ML-r2SCAN+rVV10 gives Fm-3m TaN(100) on I-42d CuGaS2(110) (remark: this method failed a lab check) a work of interfacial separation of 1.40 J/m2.
ML-r2SCAN+rVV10 gives hexagonal HfB2(10-11) on a hexagonal Ru(0001) substrate, lattice match 2 (remark: this method failed a lab check) a work of interfacial separation of 4.63 J/m2.
ML-r2SCAN+rVV10 gives monoclinic Ta2O5(100) on a cubic Ar(100) substrate (remark: this method failed a lab check) a work of interfacial separation of 0.16 J/m2.
ML-r2SCAN+rVV10 gives cubic ScAl3(110) on a hexagonal Ti(10-11) substrate (remark: this method failed a lab check) a work of interfacial separation of 3.53 J/m2.
ML-r2SCAN+rVV10 predicts that fcc Ni(110) on a trigonal Ta2C(0001) substrate (remark: this method failed a lab check) has a work of interfacial separation of 5.26 J/m2.
ML-r2SCAN+rVV10 predicts that P63/mmc TaS2(0001) on Pnma YAlO3(110), fit 2 (remark: this method failed a lab check) has a work of interfacial separation of 0.46 J/m2.
ML-r2SCAN+rVV10 predicts that monoclinic CuAl(001) on a hcp Er(0001) substrate (remark: this method failed a lab check) has a work of interfacial separation of 3.30 J/m2.
ML-r2SCAN+rVV10 predicts that tetragonal ScPO4(100) on a trigonal SiO2(01-11) substrate (remark: this method failed a lab check) has a work of interfacial separation of 1.64 J/m2.